Estimates for ideal, clean interfaces

With surrogate r2SCAN+rVV10, we obtain for Pm-3m PaIr3(100) deposited on I-42d AgGaS2(101) (remark: this method failed a lab check: work of separation) an interface separation energy of 2.6 J/m².
Calculations on Fm-3m Pd(110) deposited on P6/mmm CoSn(10-10) with surrogate r2SCAN+rVV10 yield an interface separation energy of 3.82 J/m².
With surrogate r2SCAN+rVV10, we obtain for I4/mmm In(110) deposited on P63/mmc Ti(0001) an interface separation energy of 2.69 J/m².
Calculations on P63/mmc AlTi4N3(0001) deposited on P3121 GeO2(10-11) with surrogate r2SCAN+rVV10 (remark: this method failed a lab check: work of separation) yield an interface separation energy of 3.45 J/m².
Calculations on Fm-3m NdSe(100) on Pnma Sr2Ge(001) with surrogate r2SCAN+rVV10 (remark: this method failed a lab check: work of separation) yield an interface separation energy of 0.76 J/m².
Calculations on Fm-3m Cu(111) on Cmcm NbB(111) with surrogate r2SCAN+rVV10 yield an interface separation energy of 3.7 J/m².
Calculations on Fm-3m GdSb(100) deposited on Cmcm InBr(010) with surrogate r2SCAN+rVV10 (remark: this method failed a lab check: work of separation) yield an interface separation energy of 0.82 J/m².
Calculations on P-3m1 Ag2F(10-10) on Fm-3m Au(110) with surrogate r2SCAN+rVV10 yield an interface separation energy of 1.63 J/m².